{"formula": "KMnO₄ (potassium manganate(VII))", "sg": "I4₁/a", "xc": "ML-DFT (r2SCAN)", "effective mass of electrons in the (001) plane [m_e]": 4}
{"formula": "FeHf₃P₆O₂₄", "sg": "R3", "xc": "ML-r2SCAN+U", "effective mass of electrons in the (001) plane [m_e]": 13}
{"formula": "Li7CaO6", "sg": "R3", "xc": "ML-DFT (r2SCAN)", "effective mass of electrons in the (001) plane [m_e]": 8}
{"formula": "InMg₂Rb₂Br₇", "sg": "I4/mmm", "xc": "ML-r2SCAN+rVV10", "effective mass of electrons in the (001) plane [m_e]": 0.4}
{"formula": "GaZn₃DyO₆", "sg": "R3m", "xc": "ML-DFT (r2SCAN)", "effective mass of electrons in the (001) plane [m_e]": 0.3}
{"formula": "Ce₃K₁₂H₃I₅Br₉Cl₄", "sg": "P3̄m1", "xc": "ML-r2SCAN+rVV10", "effective mass of electrons in the (001) plane [m_e]": 40}
{"formula": "Rb2GdYTe4", "sg": "P-3m1", "xc": "ML-r2SCAN+rVV10", "effective mass of electrons in the (001) plane [m_e]": 0.6}
{"formula": "Sr₃BN₃", "sg": "P4/mmm", "xc": "ML-DFT (r2SCAN)", "effective mass of electrons in the (001) plane [m_e]": 0.4}
{"formula": "Sr2ZnHf6O6N6", "sg": "R-3", "xc": "ML-DFT (r2SCAN)", "effective mass of electrons in the (001) plane [m_e]": 0.8}
{"formula": "WNiCd₂O₆", "sg": "I4/mmm", "xc": "ML-r2SCAN+U", "effective mass of electrons in the (001) plane [m_e]": 0.7}
{"formula": "Sc₃SbO₆", "sg": "R3̄", "xc": "ML-DFT (r2SCAN)", "effective mass of electrons in the (001) plane [m_e]": 3}
{"formula": "ordered Ba₀.₇₅Sr₀.₂₅IF", "sg": "P4mm", "xc": "ML-DFT (r2SCAN)", "effective mass of electrons in the (001) plane [m_e]": 0.4}